Properties predicted by machine learning for materials that may not exist (not calculations):

ML-r2SCAN meta-GGA run on ThBe₃Al₂BPd₇ [I4/mmm, #139] finished: shear modulus = 56 GPa